Within ML-r2SCAN+U, BiCoMnO5 (#2) is found to have an elastic constant C11 of 202 GPa.
Within ML-r2SCAN, Sc8Sr3Se4S (#166) is found to have an elastic constant C11 of 97 GPa.
Within ML-r2SCAN, LaGa2Al3 (#123) is found to have an elastic constant C11 of 114 GPa.
Within ML-r2SCAN, La35Ta5AlGe7Au28 (#5) is found to have an elastic constant C11 of 96 GPa.
BaAu2SnP (#107) was studied in ML-r2SCAN, where its elastic constant C11 equals 113 GPa.
NiFe2(SiO4)2 (#4) was studied in ML-r2SCAN+U, where its elastic constant C11 equals 209 GPa.
Within ML-r2SCAN, La2InGe2 (#12) is found to have an elastic constant C11 of 103 GPa.
Within ML-r2SCAN, Zr7Co17Si8 (#38) is found to have an elastic constant C11 of 326 GPa.